Estimated by a model fitted to DFT

{"compound": "bulk 2H-MoS2", "system": "Al_Mo-Be_Mo pair", "method": "ML-estimated HSE06", "binding energy (positive if they attract) (Al_Mo(-1) + Be_Mo(-1) → Al_Mo–Be_Mo(-2)) [eV]": 0.55}
{"compound": "4H-SiC", "space_group": "P63mc", "system": "C vacancy beside substitutional Zn on the C sublattice", "method": "ML-predicted HSE06", "association energy for Zn_C(-2) + v_C(+1) → Zn_C–v_C(-1) [eV]": 2.52}
{"compound": "β-Si3N4", "system": "single Mg atom replacing Si and As substituting for Si side by side", "method": "surrogate HSE06", "stabilization energy of the pair in As_Si(+1) + Mg_Si(-2) → As_Si–Mg_Si(-1) [eV]": 1.39}
{"compound": "zinc-blende GaAs", "system": "La_Ga substitution next to a Cu atom at an interstitial site", "method": "ML-predicted HSE06", "binding energy of the neutral pair [eV]": 0.22}
{"compound": "α-Al2O3", "system": "Sc substituting for Al immediately neighbouring an interstitial Co atom", "method": "ML-estimated HSE06", "fixed-charge binding energy for Sc_Al(0) + Co_i(0) → Sc_Al–Co_i(0) [eV]": 0.7}
{"compound": "cubic BAs", "system": "nearest-neighbor pair of Si at an As site and Cl on the As site", "method": "ML-estimated HSE06", "equilibrium binding energy at the valence band's top [eV]": 0.89}
{"compound": "C-type Sc2O3", "system": "H_i defect and a single Nb atom replacing Sc side by side", "method": "estimated HSE06", "binding energy of the pair in charge state -1 [eV]": 0.28}
{"compound": "wurtzite ZnO", "system": "Mg_Zn substitution paired with a Sc atom occupying a Zn site", "method": "surrogate HSE06", "energy lowering upon pairing, Mg_Zn(0) + Sc_Zn(+1) → Mg_Zn–Sc_Zn(+1) [eV]": 0.02}